Machine-learning estimates, not calculations

* ferroelectric orthorhombic hafnium(IV) oxide, tungsten–lutetium defect pair (W_{Hf}–Lu_{Hf}): ML-HSE06 (remark: shallow levels aren't counted) ε(−4/−5) − Ev 5.52 eV